Machine-learning estimates, not calculations

estimated HSE06 gives Ni_{i}–Ge_{Zn} in wurtzite zinc oxide (space group #186) (remark: shallow levels aren't counted) a (+1/0) level relative to the valence band maximum of 2.41 eV.